At the ML-r2SCAN+rVV10 level, Rb2KTlBr4 (No. 10) shows a hole effective mass mp* of 3.00 m_0.
At the ML-DFT-r2SCAN level, CuZn4S4Br (No. 11) shows an ε∞ of 5.60.
According to ML-DFT-r2SCAN, ZrO2 covered by Ni3Mg (remark: a learned potential made the glass) has a rigid work of separation of 2.35 J/m².
According to ML-DFT-r2SCAN, a solid solution of rhodium in copper at a temperature of 450 K has a segregation free energy at grain boundaries (ΔF_seg) of -0.13 eV.
According to ML-r2SCAN+rVV10 with HSE06 band edges, a tetragonal WSi2 (001) contact on trigonal Nd2O2Se (01-11) (remark: this method failed a lab check; 4f levels left out) has an n-type Schottky barrier height of 0.97 eV.
At the ML-HSE06 + spin-orbit coupling level, the Ge0.15625Si0.84375/Ge interface, pseudomorphic on GaAs(001) (remark: this method failed a lab check) shows a valence band step from Ge to Si0.84375Ge0.15625 of -0.53 eV.
At the ML-r2SCAN+rVV10 level, LiBaLaTe3 (P63) shows an E_form of -1.77 eV/atom.
According to ML-r2SCAN+rVV10, Si30.9Ga5.7Bi1.5O40.2N21.6 glass (remark: a learned potential made the glass) has an E-modulus of 120 GPa.